Estimates, from a fitted model

# ML-estimated thermal conductivity [W m⁻¹ K⁻¹]; ML-estimated atomic volume Ω [Å³ per atom]; ML-estimated formation enthalpy [eV atom⁻¹]; ML-estimated bulk modulus [GPa]; ML-estimated melting point [K]
Ba2SrGa2Sn2S10, 0.83, 25.9, -1.39, 37.6, 1322
Ca5As3ClO12, 2.18, 14.16, -2.64, 81, 1755
KBiZn, 2.11, 32.1, -0.36, 26.3, 911
Ca3GaSb3, 1.48, 29.4, -0.92, 41.3, 1355
Gd3Pd5Si19, 15.3, 16.90, -0.45, 120, 1352
Sr3EuTaC3O13, 1.71, 13.16, -2.74, 85, 1531
SrMg2As2, 5.8, 25.0, -1.08, 48.6, 1755
Sn0.9333Ge0.0491Te, 2.15, 31.5, -0.30, 37.6, 987
Zr0.78Ti0.22CoSb, 11.6, 18.23, -0.76, 133, 1855
TlLaSe2 (R-3m), 1.12, 31.4, -1.58, 35.9, 1472
Mn0.59Cd0.41Se, 2.17, 25.6, -0.77, 51, 1445
Tl9Bi0.4Sc0.6Te6, 0.408, 31.8, -0.38, 28.3, 856
Nb2Sr2Mo4O15, 2.29, 12.41, -2.59, 131, 1682
CrSnTe3, 1.20, 28.8, -0.31, 33.2, 1003
Cu3NbS2.79Se1.21, 2.90, 20.9, -0.68, 43.6, 1349
PbSn0.7Ti0.3O3, 1.88, 13.44, -1.89, 106, 1443